None of the values below was calculated or measured; each is a machine-learned estimate of what the named method would yield. Some random noise has been added.

What does ML-predicted r2SCAN give for the segregation energy (best interface site versus semiconductor bulk, negative values favour pile-up) of a single S atom replacing Si in the interfacial region of amorphous Y0.8Sr0.2O1.4/Si(001) (remark: an idealized interface; a learned potential made the glass)? about -0.6 eV.
Note on a single B interstitial at the interface of ZrGe2 on SiGe(110) (remark: an idealized interface): bulk-to-interface segregation energy with ML-predicted r2SCAN is -4.0 eV.
The table lists the ML-predicted r2SCAN bulk-to-interface transfer energy (dopant energy at the best interface site minus that in the semiconductor) for a single S atom replacing Si at the junction of NiGe and SiGe(001) (remark: an idealized interface) as -2.25 eV.
If ML-predicted r2SCAN is used for the GdSi (FeB type)/SiGe(110) heterointerface hosting substitutional P (remark: an idealized interface), the resulting interface segregation energy (lowest-energy interface site minus semiconductor bulk site) is -1.0 eV.
